ML estimates for known or invented materials.

## Pd2B on InP(110)
ML-r²SCAN results
γ_int: 0.42 J/m^2